* amorphous Sc0.74B0.26O1.13N0.25: ML-DFT (r2SCAN) (remark: a learned potential made the glass) static dielectric constant 17
* amorphous SiO2-TiO2-P2O5-B2O3 (18.9 mol% TiO2, 7.2 mol% P2O5 and 3.9 mol% B2O3, balance SiO2): ML-DFT (r2SCAN) (remark: a learned potential made the glass) static dielectric constant 5.0
* amorphous HfO2/P2O5-doped SiO2 (12.6 mol% HfO2 and 4.7 mol% P2O5): ML-DFT (r2SCAN) (remark: a learned potential made the glass) static dielectric constant 4.7
* amorphous Al0.82Ga0.18O1.5: ML-DFT (r2SCAN) (remark: a learned potential made the glass) static dielectric constant 9
* amorphous Si0.68Al0.32O0.74N0.74: ML-DFT (r2SCAN) (remark: a learned potential made the glass) static dielectric constant 8
* amorphous Sc0.91Al0.09O1.02N0.32: ML-DFT (r2SCAN) (remark: a learned potential made the glass) static dielectric constant 21
* amorphous Ti60Mg23H17 at 1.946 g/cm³: ML-DFT (r2SCAN) (remark: a learned potential made the glass) static dielectric constant 14
* amorphous TiO2-SiO2-Bi2O3 (33.3 mol% SiO2 and 7.5 mol% Bi2O3, balance TiO2): ML-DFT (r2SCAN) (remark: a learned potential made the glass) static dielectric constant 16
* amorphous Hf0.57Al0.26Ba0.17O0.68N0.68: ML-DFT (r2SCAN) (remark: a learned potential made the glass) static dielectric constant 17
* amorphous In69B17Sn14 oxide: ML-DFT (r2SCAN) (remark: a learned potential made the glass) static dielectric constant 15
* amorphous Y2O3/Al2O3-doped SrO (6.7 mol% Y2O3 and 5 mol% Al2O3): ML-DFT (r2SCAN) (remark: a learned potential made the glass) static dielectric constant 14
* amorphous SiO2-Na2O-K2O-HfO2 (12.1 mol% Na2O, 10.9 mol% HfO2 and 9.1 mol% K2O, balance SiO2): ML-DFT (r2SCAN) (remark: a learned potential made the glass) static dielectric constant 6.4
* amorphous Nb2O5-Ta2O5-ZrO2 (34.9 mol% Ta2O5 and 16.5 mol% ZrO2, balance Nb2O5): ML-DFT (r2SCAN) (remark: a learned potential made the glass) static dielectric constant 21
* amorphous La2O3-Ta2O5-BaO (23.8 mol% Ta2O5 and 9.5 mol% BaO, balance La2O3): ML-DFT (r2SCAN) (remark: a learned potential made the glass) static dielectric constant 23
* amorphous Nb2O5-doped Lu2O3 (9 mol% Nb2O5): ML-DFT (r2SCAN) (remark: a learned potential made the glass) static dielectric constant 16
* amorphous Si55Mg40Zr5 oxide: ML-DFT (r2SCAN) (remark: a learned potential made the glass) static dielectric constant 7.0